Compound & Symmetry & System & Functional & Specific surface energy [J/m^2] \\
\hline
Ca$_4$C$_3$S & P1, triclinic & (001) slab & ML-r2SCAN meta-GGA & 0.59 \\
SmNbN$_2$ & Pnma, orthorhombic & (101) slab & ML-r2SCAN meta-GGA & 1.70 \\
Lu$_8$Cu$_3$Ag$_7$S$_3$O$_{14}$ & P3m1, trigonal & (11$\bar{2}$0) slab & ML-r2SCAN meta-GGA & 0.99 \\
TiAu$_4$ & I4/m, tetragonal & (112) slab & ML-r2SCAN meta-GGA & 1.26 \\
(10-11) LiHoCdP2 surface & P-3m1 & - & ML-r2SCAN+rVV10 & 0.85 \\
Ge3TeSe2 & P3m1 & (10-12) surface & ML-r2SCAN+D4 & 0.32 \\
Pd12AgBi3 & P4/mmm & (110) surface & ML-r2SCAN meta-GGA & 1.27 \\
K3GdZr2O4N2 & C2/m & (131) surface & ML-r2SCAN meta-GGA & 0.70 \\